1. Ba2MnCo3GeS3 (Imm2): ML-r2SCAN ħω_p 1.53 eV
2. Pd5B2 (C2/c): ML-r2SCAN Drude plasma frequency calculated with r2SCAN 4.08 eV
3. Ru3Y2Si (R-3m): ML-r2SCAN ħω_p 3.72 eV
4. Ba3ScMo2O9 (P42/nmc): ML-r2SCAN ħω_p 2.09 eV
5. Y6As2Se3P (C2/m): ML-r2SCAN ħω_p 4.13 eV
6. Ba6IrPtAu2 (P21/c): ML-r2SCAN ħω_p 1.77 eV
7. Ta2Fe2SnIr3W2 (P-31m): ML-r2SCAN ħω_p 2.70 eV
8. Ba2Cu2Si (R-3m): ML-r2SCAN+rVV10 ħω_p 3.05 eV
9. PdRhCa2 (P4/mmm): ML-r2SCAN ħω_p 5.07 eV
10. BiSn5Co3NbAs4 (P21): ML-r2SCAN+rVV10 ħω_p 1.84 eV
11. PdGa2Al7Y5 (P-3m1): ML-r2SCAN ħω_p 2.78 eV
12. Zn3Pd2Ca4 (C2/m): ML-r2SCAN ħω_p 3.84 eV
13. ordered Ti2Ge0.5Si0.5C (P-6m2): ML-r2SCAN ħω_p 4.30 eV
14. Cu2BaAs2 (I4/mmm): ML-r2SCAN+rVV10, from the Fermi surface ⟨ω_p⟩ 4.30 eV
15. AlOsMg (I4mm): ML-r2SCAN ħω_p 4.23 eV
16. ThSnPo (I4/mmm): ML-r2SCAN ħω_p 3.76 eV
17. V3TaSe8 (R-3m): ML-r2SCAN+rVV10 ħω_p 1.65 eV
18. Sc21Y16Si29Ge (P2/m): ML-r2SCAN ħω_p 1.75 eV
19. Ca4TaAgB2WAu3 (P4mm): ML-r2SCAN ħω_p 3.56 eV
20. ZnAu2Ti3 (P-62m): ML-r2SCAN ħω_p 2.74 eV
21. Ni5Sr3 (P4mm): ML-r2SCAN ħω_p 2.33 eV
22. Rh5MoNb4 (Pmmm): ML-r2SCAN ħω_p 6.55 eV
23. AgBi2IrO6 (R3): ML-r2SCAN ħω_p 0.72 eV
24. Ni7CuNb27Te2S18 (P-6m2): ML-r2SCAN ħω_p 1.42 eV